Gd$_2$Ge$_2$Te$_5$ (space group R3m, rhombohedral), temperature: 300 K
functional: ML-r2SCAN+rVV10
isochoric volumetric heat capacity: 1.30 MJ/(m³ K)

InV3O9 (space group Cc), at 300 K
functional: ML-r2SCAN+U
isochoric volumetric heat capacity: 1.85 MJ/(m³ K)

Nd(SeO3)Cl (space group Pnma), at 300 K
functional: ML-r²SCAN
isochoric volumetric heat capacity: 1.72 MJ/(m³ K)

CsNbN$_2$ (space group Fd$\bar{3}$m, cubic), temperature: 300 K
functional: ML-r²SCAN
isochoric volumetric heat capacity: 1.51 MJ/(m³ K)

LiAl$_3$P$_2$Se$_2$ (space group P$\bar{4}$m2, tetragonal), temperature: 300 K
functional: ML-r2SCAN+rVV10
isochoric volumetric heat capacity: 1.63 MJ/(m³ K)

Mg$_2$CdO$_3$ (space group P$\bar{3}$m1, trigonal), temperature: 300 K
functional: ML-r²SCAN
isochoric volumetric heat capacity: 3.15 MJ/(m³ K)

MgSrF$_4$ (space group Cmc2$_1$, orthorhombic), temperature: 300 K
functional: ML-r2SCAN+U
isochoric volumetric heat capacity: 2.68 MJ/(m³ K)

Mg$_2$SrNb$_2$S$_8$ (space group C2/c, monoclinic), temperature: 300 K
functional: ML-r2SCAN+U
isochoric volumetric heat capacity: 1.53 MJ/(m³ K)

SrSnS$_2$ (space group Pm, monoclinic), temperature: 300 K
functional: ML-r²SCAN
isochoric volumetric heat capacity: 1.51 MJ/(m³ K)

Pb3(AsO4)2 (space group C2/c), at 300 K
functional: ML-r2SCAN+U
isochoric volumetric heat capacity: 2.03 MJ/(m³ K)

MgB$_2$C$_2$ (space group Pnnm, orthorhombic), temperature: 300 K
functional: ML-r²SCAN
isochoric volumetric heat capacity: 2.25 MJ/(m³ K)

Ca$_3$Bi$_3$TeO$_{10}$ (space group I$\bar{4}$m2, tetragonal), temperature: 300 K
functional: ML-r2SCAN+U
isochoric volumetric heat capacity: 2.26 MJ/(m³ K)

Tb2SiO4Te (space group Pbcm), at 300 K
functional: ML-r²SCAN
isochoric volumetric heat capacity: 2.12 MJ/(m³ K)

Li$_5$Ho$_4$Si$_4$O$_{16}$Br (space group I$\bar{4}$, tetragonal), temperature: 300 K
functional: ML-r²SCAN
isochoric volumetric heat capacity: 2.54 MJ/(m³ K)

Mg$_5$OS$_4$ (space group I$\bar{4}$m2, tetragonal), temperature: 300 K
functional: ML-r²SCAN
isochoric volumetric heat capacity: 1.90 MJ/(m³ K)

Zr$_3$TeS$_2$O$_3$ (space group P2$_1$/m, monoclinic), temperature: 300 K
functional: ML-r²SCAN
isochoric volumetric heat capacity: 1.92 MJ/(m³ K)